Estimated by a model fitted to DFT

cubic barium selenide (100)/tetragonal calcium molybdate (101) interface
functional: ML-predicted r2SCAN+rVV10
work of separation (WoS): 0.77 J/m^2

rhombohedral RbTmO2(0001)/orthorhombic lanthanum yttrium oxide (100) interface
functional: ML-predicted r2SCAN+rVV10
work of separation (WoS): 0.26 J/m^2

cubic iron(110)/trirutile magnesium bismuthate (101) interface
functional: ML-predicted r2SCAN+rVV10
remark: this method failed a lab check: work of separation
work of separation (WoS): 4.59 J/m^2

Fm-3m Ni(100) on I4/mmm NbGa3(001)
functional: ML-predicted r2SCAN+rVV10
work of separation (WoS): 4.24 J/m^2

cubic iridium(110)/rhombohedral yttrium oxyfluoride (0001) interface
functional: ML-predicted r2SCAN+rVV10
remark: this method failed a lab check: work of separation
work of separation (WoS): 0.57 J/m^2

hexagonal tungsten carbide (10-10)/fcc aluminum(111) interface
functional: ML-predicted r2SCAN+rVV10
work of separation (WoS): 3.62 J/m^2

hexagonal cadmium(10-10)/cubic barium magnesium tungstate (100) interface
functional: ML-predicted r2SCAN+rVV10
remark: this method failed a lab check: work of separation
work of separation (WoS): 0.8 J/m^2

Cmcm ZrGe2(010) on Cmcm YGe3(021)
functional: ML-predicted r2SCAN+rVV10
work of separation (WoS): 2.1 J/m^2

hexagonal aluminum diboride (10-12)/2H-AgAlO2(10-10) interface
functional: ML-predicted r2SCAN+rVV10
remark: this method failed a lab check: work of separation
work of separation (WoS): 1.97 J/m^2

tetragonal CoPt(001)/rock-salt terbium monotelluride (100) interface
functional: ML-predicted r2SCAN+rVV10
work of separation (WoS): 2.73 J/m^2

orthorhombic zirconium digermanide (021)/rhombohedral copper aluminum oxide (01-12) interface
functional: ML-predicted r2SCAN+rVV10
remark: this method failed a lab check: work of separation
work of separation (WoS): 0.68 J/m^2

AlB2-type ThNi2(10-11)/cubic hafnium dodecaboride (100) interface
functional: ML-predicted r2SCAN+rVV10
work of separation (WoS): 3.97 J/m^2

fcc thorium(100)/cubic HfPdSn(100) interface
functional: ML-predicted r2SCAN+rVV10
remark: this method failed a lab check: work of separation
work of separation (WoS): 2.57 J/m^2

orthorhombic scandium(III) sulfide (001)/cubic zinc sulfide (110) interface
functional: ML-predicted r2SCAN+rVV10
work of separation (WoS): 1.14 J/m^2

P-4m2 HgCdTe2(100) [zincblende (110)] on R-3m CuRhO2(10-14)
functional: ML-predicted r2SCAN+rVV10
work of separation (WoS): 1.03 J/m^2

orthorhombic distrontium germanide (100)/α-ThSiO4(110) interface
functional: ML-predicted r2SCAN+rVV10
work of separation (WoS): 0.93 J/m^2

CsCl-type NdCd(110)/cubic TiRu(111) interface
functional: ML-predicted r2SCAN+rVV10
work of separation (WoS): 3.37 J/m^2

cubic iridium(111)/β-CdUO4(010) interface
functional: ML-predicted r2SCAN+rVV10
remark: this method failed a lab check: work of separation
work of separation (WoS): 1.32 J/m^2

hexagonal LaCu2(10-11)/tetragonal SmSF(001) interface
functional: ML-predicted r2SCAN+rVV10
remark: this method failed a lab check: work of separation
work of separation (WoS): 1.54 J/m^2

hafnium(0001) in contact with anti-rutile-structured dititanium nitride (101)
functional: ML-predicted r2SCAN+rVV10
remark: this method has passed no lab check, and failed one on pairs that react
interfacial cleavage energy: 3.8 J/m^2

fcc copper(110)/orthorhombic Zr2Se(110) interface
functional: ML-predicted r2SCAN+rVV10
work of separation (WoS): 3.16 J/m^2

I222 Ag2BaSnSe4(010) on P-3m1 Nd2O2Se(0001)
functional: ML-predicted r2SCAN+rVV10
work of separation (WoS): 0.64 J/m^2

orthorhombic Ru4Si3(001)/cubic YZn(100) interface
functional: ML-predicted r2SCAN+rVV10
work of separation (WoS): 3.36 J/m^2

fcc lead(100)/orthorhombic Ag2BaSnS4(001) interface
functional: ML-predicted r2SCAN+rVV10
remark: this method failed a lab check: work of separation
work of separation (WoS): 0.48 J/m^2

Pnma ThS2(100) on I4/mmm La2O2Te(103)
functional: ML-predicted r2SCAN+rVV10
work of separation (WoS): 0.91 J/m^2

tetragonal Nb3Si2(100)/β-Mn-type Mo3Al2C(100) interface
functional: ML-predicted r2SCAN+rVV10
work of separation (WoS): 5.51 J/m^2

rhombohedral potassium lutetium sulfide (0001)/fergusonite praseodymium niobate (22-1) interface
functional: ML-predicted r2SCAN+rVV10
work of separation (WoS): 0.28 J/m^2

Cu3Au(111) in contact with Mo-ended CuAl2-structured dimolybdenum boride (001)
functional: ML-predicted r2SCAN+rVV10
remark: this method has passed no lab check, and failed one on pairs that react
interfacial cleavage energy: 3.86 J/m^2

yttrium(0001) in contact with rutile-structured ruthenium dioxide (110)
functional: ML-predicted r2SCAN+rVV10
remark: this method has passed no lab check, and failed one on pairs that react
interfacial cleavage energy: 5.65 J/m^2

hexagonal hafnium diboride (11-20)/tetragonal dinickel boride (101) interface
functional: ML-predicted r2SCAN+rVV10
work of separation (WoS): 4.53 J/m^2

orthorhombic barium cerate (010)/cubic lanthanum phosphide (100) interface
functional: ML-predicted r2SCAN+rVV10
work of separation (WoS): 1.44 J/m^2

cubic SrPd2(111)/trigonal SrMg2Bi2(0001) interface
functional: ML-predicted r2SCAN+rVV10
remark: this method failed a lab check: work of separation
work of separation (WoS): 1.34 J/m^2